Rough figures, taken from calculations and perturbed at random.

System: Hf on Ga's site next to S on O's site in beta-Ga2O3 (C2/m) (remark: Hf_Ga–S_O(+5) may not be converged; the host may rearrange around Hf_Ga–S_O(+5)); functional: approximate PBE0; (5+/3+) charge transition level above the VBM: 1.43 eV.
For the relative energy (Ga site in the 2nd atomic layer of GaAs vs. main interface site) for substitutional Al on the Ga or In site at the In₀.₅Ga₀.₅P/GaAs(001) heterointerface (at a coverage of 1.56 × 10¹⁴ atoms cm⁻²), the approximate DFT-r2SCAN value is 0.09 eV.
[approximate r2SCAN+rVV10 with HSE06 band edges] The Ec − EF at the interface for P63/mmc AuSn(10-10) on C2/m MgMoO4(110) (remark: this method failed a lab check: a barrier's change between two metals on one substrate) is 1.31 eV.
In the case of a C–H defect pair (C_O–Hᵢ) in bixbyite indium oxide (Ia3̄) (remark: the host may rearrange around C_O–H_i(+5); C_O–H_i(+5) may not be converged; the host may rearrange around C_O–H_i(+3)), the (5+/3+) charge transition level above the VBM from approximate DFT-HSE06 is 1.75 eV.
With the approximate DFT-r2SCAN functional, the maximum saddle-point energy of jumps in which the solute moves for Sc migration by the vacancy mechanism in GaSb (F-43m, zinc-blende, on Ga's site, paired with a vacancy of Ga, charge -3) works out to about 0.63 eV.
As for a F–vacancy defect pair (F_O–V_O) in alpha-alumina (R3̄c), the pair binding energy (energy released on pairing) for (F_O-V_O)⁰ from F_O⁺ + V_O⁻ with approximate DFT-r2SCAN comes out at 1.3 eV.
Our approximate DFT-HSE06 estimate of the pair binding energy (energy released on pairing) for neutral defects for a Pt–F defect pair (Pt_Si–Fᵢ) in diamond cubic silicon (Fd3̄m) is 1.2 eV.
Density functional theory with approximate DFT-r2SCAN puts the partition energy ΔE_part (GaP − Si) for an interstitial O atom at the GaP-on-Si(001) interface (at a coverage of 1.69 × 10¹⁴ atoms cm⁻²) at about 1.4 eV.
[approximate DFT-r2SCAN] The activation energy for diffusion for the vanadium–vacancy pair moving on the Mo sublattice in bcc molybdenum is 4.32 eV.
